Properties predicted by machine learning for materials that may not exist:

Calculations on Ba1 Cu8 In2 O14 Pb1 (P4212, no. 90) with ML-r²SCAN+U (remark: without LO-TO splitting) yield a highest phonon wavenumber at q = 0 (without LO–TO splitting) of 626 cm^-1.
With ML-r2SCAN meta-GGA, we obtain for F8 K1 Tc1 (Pmm2, no. 25) (remark: without LO-TO splitting) a highest phonon wavenumber at q = 0 (without LO–TO splitting) of 742 cm^-1.
With ML-r²SCAN+U+rVV10, we obtain for F54 In3 Mo4 Sb8 (C2/c, no. 15) (remark: without LO-TO splitting) a highest phonon wavenumber at q = 0 (without LO–TO splitting) of 702 cm^-1.
Calculations on BaLaCo2O5 (P1) with ML-r²SCAN+U (remark: without LO-TO splitting) yield a highest phonon wavenumber at q = 0 (without LO–TO splitting) of 623 cm^-1.
Calculations on As1 In1 Ni4 S8 (F-43m, no. 216) with ML-r2SCAN meta-GGA (remark: without LO-TO splitting) yield a highest phonon wavenumber at q = 0 (without LO–TO splitting) of 383 cm^-1.
With ML-PBE0, we obtain for Br3 F13 Sr2 (P-1, no. 2) (remark: without LO-TO splitting) a highest phonon wavenumber at q = 0 (without LO–TO splitting) of 595 cm^-1.
With ML-r²SCAN+rVV10, we obtain for Sr2Y4InGaSe10 (P-1) (remark: without LO-TO splitting) a highest phonon wavenumber at q = 0 (without LO–TO splitting) of 247 cm^-1.
With ML-r²SCAN0, we obtain for ordered Ba0.875Sr0.125Al2O4 (P3, no. 143) (remark: without LO-TO splitting) a highest phonon wavenumber at q = 0 (without LO–TO splitting) of 976 cm^-1.
With ML-r²SCANh, we obtain for LuTa7O19 (P-1) (remark: without LO-TO splitting) a highest phonon wavenumber at q = 0 (without LO–TO splitting) of 991 cm^-1.
With ML-r²SCAN+rVV10, we obtain for BiMgAlS4 (P4/nnc) (remark: without LO-TO splitting) a highest phonon wavenumber at q = 0 (without LO–TO splitting) of 485 cm^-1.
Calculations on O12 V4 Zr1 (R-3, no. 148) with ML-r²SCAN+U (remark: without LO-TO splitting) yield a highest phonon wavenumber at q = 0 (without LO–TO splitting) of 1063 cm^-1.
With ML-r²SCAN+U, we obtain for La12 Ni1 Po20 (C2/m, no. 12) (remark: without LO-TO splitting) a highest phonon wavenumber at q = 0 (without LO–TO splitting) of 155 cm^-1.
With ML-r2SCAN meta-GGA, we obtain for ordered Sr0.5Ca0.5MgS2 (R3m, no. 160) (remark: without LO-TO splitting) a highest phonon wavenumber at q = 0 (without LO–TO splitting) of 357 cm^-1.
With ML-PBEsol+U, we obtain for YSc2In3O10 (Cc) (remark: without LO-TO splitting) a highest phonon wavenumber at q = 0 (without LO–TO splitting) of 734 cm^-1.
With ML-r2SCAN meta-GGA, we obtain for Au1 O2 Sr1 (C2/m, no. 12) (remark: without LO-TO splitting) a highest phonon wavenumber at q = 0 (without LO–TO splitting) of 592 cm^-1.
With ML-r2SCAN meta-GGA, we obtain for Zn3SrZr4O12 (P42/nmc) (remark: without LO-TO splitting) a highest phonon wavenumber at q = 0 (without LO–TO splitting) of 770 cm^-1.
Calculations on KLiSe (P4/nmm) with ML-r²SCAN+rVV10 (remark: without LO-TO splitting) yield a highest phonon wavenumber at q = 0 (without LO–TO splitting) of 375 cm^-1.
Calculations on F5 In1 Ni1 (C2/c, no. 15) with ML-r²SCAN+U (remark: without LO-TO splitting) yield a highest phonon wavenumber at q = 0 (without LO–TO splitting) of 600 cm^-1.
With ML-r²SCAN+rVV10, we obtain for O3 Pt1 Se1 (C2/m, no. 12) (remark: without LO-TO splitting) a highest phonon wavenumber at q = 0 (without LO–TO splitting) of 799 cm^-1.
Calculations on Ba4Ta3Co4O17 (P21/m) with ML-r²SCAN+U (remark: without LO-TO splitting) yield a highest phonon wavenumber at q = 0 (without LO–TO splitting) of 824 cm^-1.
Calculations on Rb2CaYbBi2 (Pc) with ML-r2SCAN meta-GGA (remark: without LO-TO splitting) yield a highest phonon wavenumber at q = 0 (without LO–TO splitting) of 169 cm^-1.
Calculations on Cr2 Sb1 (I4/mmm, no. 139) with ML-r2SCAN meta-GGA (remark: without LO-TO splitting) yield a highest phonon wavenumber at q = 0 (without LO–TO splitting) of 238 cm^-1.
With ML-r2SCAN meta-GGA, we obtain for La1 N4 Sc1 Ti1 Zr1 (P2/m, no. 10) (remark: without LO-TO splitting) a highest phonon wavenumber at q = 0 (without LO–TO splitting) of 611 cm^-1.
Calculations on Ag1 Au3 In12 (I41md, no. 109) with ML-r2SCAN meta-GGA (remark: without LO-TO splitting) yield a highest phonon wavenumber at q = 0 (without LO–TO splitting) of 150 cm^-1.
Calculations on Al1 Ge2 N3 (Cc, no. 9) with ML-r2SCAN meta-GGA (remark: without LO-TO splitting) yield a highest phonon wavenumber at q = 0 (without LO–TO splitting) of 800 cm^-1.
With ML-r²SCAN+rVV10, we obtain for Ag1 La3 Te5 (P-1, no. 2) (remark: without LO-TO splitting) a highest phonon wavenumber at q = 0 (without LO–TO splitting) of 151 cm^-1.
Calculations on AgCPH2S2 (I-42d, no. 122) with ML-r2SCAN meta-GGA (remark: without LO-TO splitting) yield a highest phonon wavenumber at q = 0 (without LO–TO splitting) of 2761 cm^-1.
With ML-r²SCAN+rVV10, we obtain for I-Cu2WSe4 (remark: without LO-TO splitting) a highest phonon wavenumber at q = 0 (without LO–TO splitting) of 306 cm^-1.
With ML-r2SCAN meta-GGA, we obtain for SnPtF6 (R-3) (remark: without LO-TO splitting) a highest phonon wavenumber at q = 0 (without LO–TO splitting) of 592 cm^-1.
Calculations on F10 Ni2 Zr3 (P-1, no. 2) with ML-r²SCAN+rVV10 (remark: without LO-TO splitting) yield a highest phonon wavenumber at q = 0 (without LO–TO splitting) of 544 cm^-1.
Calculations on Li1 Lu1 O2 (Pnma, no. 62) with ML-r2SCAN meta-GGA (remark: without LO-TO splitting) yield a highest phonon wavenumber at q = 0 (without LO–TO splitting) of 691 cm^-1.
Calculations on Ca1 O3 Sn1 (Pnma, no. 62) with ML-r²SCANh (remark: without LO-TO splitting) yield a highest phonon wavenumber at q = 0 (without LO–TO splitting) of 742 cm^-1.